Rb2CN2 (Immm)
functional: ML-r2SCAN+rVV10
mean electron effective mass: 0.57 electron masses

triclinic Zr3Mg2Sr4K4O14 (#1)
functional: ML-r2SCAN
mean electron effective mass: 0.85 electron masses

monoclinic ordered K0.5Rb0.5PI2Br2O (#5)
functional: ML-r2SCAN+rVV10
mean electron effective mass: 0.80 electron masses

monoclinic C10H9Cl4N3Pt (#11)
functional: ML-r2SCAN+rVV10
mean electron effective mass: 3.1 electron masses

AlV5WO14 (P1)
functional: ML-r2SCAN+U
mean electron effective mass: 5.6 electron masses

tetragonal SnGa2ZnAs4 (#82)
functional: ML-r2SCAN+rVV10
mean electron effective mass: 0.057 electron masses

Ca2InAlS5 (Cmc21)
functional: ML-r2SCAN+rVV10
mean electron effective mass: 0.62 electron masses

hexagonal Sr2Li3C6O6N6F (#176)
functional: ML-r2SCAN
mean electron effective mass: 4.0 electron masses

cubic Y3TeI7 (#216)
functional: ML-r2SCAN+rVV10
mean electron effective mass: 0.90 electron masses

orthorhombic AlAgY2Se4 (#63)
functional: ML-r2SCAN+rVV10
mean electron effective mass: 0.66 electron masses

C20H13BrO2S (P1)
functional: ML-r2SCAN+rVV10
mean electron effective mass: 7.0 electron masses

rhombohedral Ga2VO8As (#166)
functional: ML-r2SCAN
mean electron effective mass: 4.3 electron masses

K2LiAsO4 (Cmc21)
functional: ML-r2SCAN
mean electron effective mass: 0.52 electron masses

triclinic Pt8Cd8H16BiAs31 (#1)
functional: ML-r2SCAN, without spin-orbit coupling, over all directions
mean electron effective mass: 0.40 electron masses

monoclinic VMg3Br8 (#5)
functional: ML-r2SCAN+U+rVV10
mean electron effective mass: 4.6 electron masses

Rb2GeW3O12 (Pa-3)
functional: ML-r2SCAN
mean electron effective mass: 3.4 electron masses